## Li2Ir3AgAs4(010) (C222)
ML-r2SCAN meta-GGA results
surface energy: 0.6 J/m²

## K3LiPrSn6Sb10(010) (Cc)
ML-r2SCAN+rVV10 results
surface energy: 0.5 J/m²

## PtSe2 (I4/mcm), (101) surface
ML-r2SCAN+rVV10 results
surface energy: 0.6 J/m²

## Ba2La2MgTi3O12 (P1), (100) surface
ML-r2SCAN meta-GGA results
surface energy: 1.2 J/m²